formula, space group, system, theory, remark, result
monolayer HfSe2 on Al(111), -, -, ML-r²SCAN+rVV10, -, unrelaxed work of separation 0.5 J/m²
P1 Rh1 Zn1, C2, -, ML-DFT (r2SCAN), without LO-TO splitting, highest zone-center phonon frequency 423 cm⁻¹
"gallium arsenide/In0.25Al0.25Ga0.5As0.3125P0.6875 heterojunction, pseudomorphic on AlAs(001)", -, -, ML-HSE06 with spin–orbit coupling, this method failed a lab check, electron barrier from the first layer into the second 0.3 eV
Ca1 Ge1 O4 Sn1, Imma, -, ML-r²SCAN+U, -, hole mass 1.2 m_e
β-Ga2O3(100)/AuGa2 interface, -, -, ML-r²SCAN with HSE06 band edges, this method failed a lab check, electron barrier 0.4 eV
Ga4 In1 Pd3 Zr1, Cmmm, -, ML-hybrid DFT (HSE06), -, predicted band gap 0.0 eV
amorphous Sc52Hf38La10 oxide, -, -, ML-r²SCAN+rVV10, a learned potential made the glass, density 6.5 g/cm³
face-centered cubic Mg, -, dilute Zr dopant, ML-DFT (r2SCAN), -, heat of solution from its element 0.6 eV
Ga1 S1 Si1 Te1, P-6m2, -, ML-r²SCAN+D4, -, predicted band gap 0.6 eV
amorphous La82Ti18 oxide, -, -, ML-DFT (r2SCAN), a learned potential made the glass, static dielectric constant 26
B2 O6 W1, Pbcn, (010) facet, ML-DFT (r2SCAN), -, ionization potential 8.4 eV
amorphous Ge35Ga40S25, -, -, ML-r²SCAN+rVV10, a learned potential made the glass, formation energy -0.2 eV/atom
Sc3In on Cd2SeTe(110), -, -, ML-r²SCAN with HSE06 band edges, this method failed a lab check, electron barrier -0.4 eV
Na2 Pb1 S2, P-3m1, lead vacancy, ML-hybrid DFT (HSE06), further charges may be stable, transition level above valence band (0/-1) 0.3 eV
GdTaO4, P2/c, (121) surface, ML-DFT (r2SCAN), -, ionization potential 7.1 eV
"Al0.0625Ga0.9375Sb/AlAs0.0625Sb0.9375 heterojunction, pseudomorphic on In0.125Al0.875Sb(001)", -, -, ML-HSE06 with spin–orbit coupling, this method failed a lab check, electron barrier from the first layer into the second 0.5 eV
Ge2 Se2 Te1, R3, -, ML-r²SCAN+rVV10, -, formation energy -0.1 eV per atom
film of Ba3In2O6(001) (I4/mmm) on RbLuO2(0001) (R-3m), -, -, ML-r²SCAN+rVV10 with HSE06 band edges, -, valence offset (film less substrate) -1.7 eV
Al1 Y1 Zr2, Cmcm, -, ML-DFT (r2SCAN), -, bulk modulus 74 GPa
Cu2 Ga1 Ti1, P6_3/mmc, (10-16) facet, ML-DFT-PBEsol, -, work function 4.2 eV
Al1 O24 Pa4 Pb8 Tm3, P-1, (100) facet, ML-r²SCAN+rVV10, 4f levels left out, ionization potential 5.2 eV
Bi1 Ge2 Sc2, P4/mbm, -, ML-DFT (r2SCAN), -, predicted band gap 0.0 eV
N-terminated diamond(111)/MgAu interface, -, -, ML-r²SCAN with HSE06 band edges, this method failed a lab check, electron barrier 0.5 eV
Mg(0001) on Al2O3(01−12) (corundum structure), -, -, ML-r²SCAN+rVV10 with HSE06 band edges, -, electron barrier 3.2 eV